Within an ML model of a learned potential, amorphous Ge21Te52Se27 is found to have a density ρ of 4.91 g/cm³.
Within ML-r²SCAN+rVV10, Y₄Zn₂Bi₂Te₄Se₂S₅ (P3̄m1) is found to have a bulk modulus B0 of 35.4 GPa.
rhombohedral MoB2-structured MoB₂(011̄2) with a Ni(111) overlayer was studied in ML-r²SCAN+rVV10 (remark: this method failed a lab check), where its separation work equals 3.97 J/m².
KMg(NH)(NH2) (Pnma) was studied in ML-HSE, where its predicted band gap equals 3.16 eV.
melt-quenched amorphous Si₀.₆₁Al₀.₃₁Ta₀.₀₈O₀.₉₄₂N₀.₆₂₈ was studied in an ML model of a learned potential, where its density ρ equals 3.31 g/cm³.
Within ML-r²SCAN, Cu2InGaO4 (P-3m1) is found to have an average LTC at 300 K excluding isotope scattering, from r2SCAN Boltzmann transport calculations of 14.8 W m-1 K-1.
Within ML-r²SCAN+rVV10, Ta₃Ba₃O₁₀ (P3̄m1) is found to have a predicted band gap of 0.00 eV.
Within ML-r²SCAN, the (151) surface of Cu3Ag2In8 (Cmmm) is found to have an E_vac − EF of 4.20 eV.
La solute in Al at 850 K was studied in ML-r²SCAN, where its Gibbs energy of GB segregation equals -1.79 eV.
An O vacancy in Ru₂Se₄O₁₁ (C2/c) was studied in ML-r²SCAN with HSE06 band edges (remark: further charges may be stable), where its (0/+) CTL above the VBM equals 0.96 eV.
Within ML-HSE, AlO(OH) (I4/m) is found to have a predicted band gap of 6.90 eV.
Within ML-r²SCAN, Pt in dilute solid solution in tin (Sn) (I4₁/amd) is found to have an enthalpy of solution from the pure element of -0.53 eV.